Predictions of a model fitted to DFT for known or invented materials (not calculations).

At the ML-r2SCAN+rVV10 level, monoclinic NbAs2(001)/rhombohedral NaInSe2(10-14) (remark: this method failed a lab check) shows a work of separation of 1.36 J/m².